Machine-learning estimates, not calculations

compound & method & remark & result \\
\hline
Pb(111)/IrO$_2$(110) & ML-r2SCAN+rVV10 & this method has passed no lab check, and failed one on pairs that react & separation work 1.77 J/m² \\
tetragonal NbPd$_3$(112)/cubic FeRh(111) junction & ML-r2SCAN+rVV10 & - & ideal work of separation (W$_{sep}$) 3.62 J/m² \\
orthorhombic Sr$_3$P$_4$(110)/cubic Ge(100) junction & ML-r2SCAN+rVV10 & - & ideal work of separation (W$_{sep}$) 1.26 J/m² \\
cubic Cs$_2$TeBr$_6$(111)/monoclinic BiO$_2$(111) junction & ML-r2SCAN+rVV10 & - & ideal work of separation (W$_{sep}$) 0.32 J/m² \\
orthorhombic Ag$_3$PSe$_4$(010)/tetragonal TeO$_2$(110) junction & ML-r2SCAN+rVV10 & - & ideal work of separation (W$_{sep}$) 0.46 J/m² \\
Sr(001) on Si3N4(0001) (β-silicon nitride structure) & ML-r2SCAN+rVV10 & this method failed its lab check & separation work 1.78 J/m² \\
Au(001)/LaPO$_4$(010) & ML-r2SCAN+rVV10 & this method failed a lab check: a work of adhesion's change between two substrates & separation work 0.55 J/m² \\
hexagonal PtSn(10-10)/FeB-type ZrGe(110) junction & ML-r2SCAN+rVV10 & - & ideal work of separation (W$_{sep}$) 2.08 J/m² \\
Cu3Au-type PaIr$_3$(100)/cubic TiRu(100) junction & ML-r2SCAN+rVV10 & - & ideal work of separation (W$_{sep}$) 6.09 J/m² \\
Nb(110)/YB$_6$(111) & ML-r2SCAN+rVV10 & this method has passed no lab check, and failed one on pairs that react & separation work 3.77 J/m² \\
cubic BaNbO$_3$(111)/rhombohedral PtTe(0001) junction & ML-r2SCAN+rVV10 & - & ideal work of separation (W$_{sep}$) 1.65 J/m² \\
hexagonal Hf$_5$Al$_3$N(10-10)/TaN(10-11) [P-6m2] junction & ML-r2SCAN+rVV10 & - & ideal work of separation (W$_{sep}$) 3.85 J/m² \\
hexagonal NbSi$_2$(0001)/cubic YPd$_3$(110) junction & ML-r2SCAN+rVV10 & - & ideal work of separation (W$_{sep}$) 3.77 J/m² \\
trirutile MgSb$_2$O$_6$(100)/cubic SnTe(110) junction & ML-r2SCAN+rVV10 & - & ideal work of separation (W$_{sep}$) 0.99 J/m² \\
CoAl(110)/BiOCl(001) & ML-r2SCAN+rVV10 & this method failed a lab check: a work of adhesion's change between two substrates & separation work 0.44 J/m² \\
cubic HfPdSn(100)/sodalite-type Ca$_4$Al$_6$O$_{13}$(100) junction & ML-r2SCAN+rVV10 & - & ideal work of separation (W$_{sep}$) 1.27 J/m² \\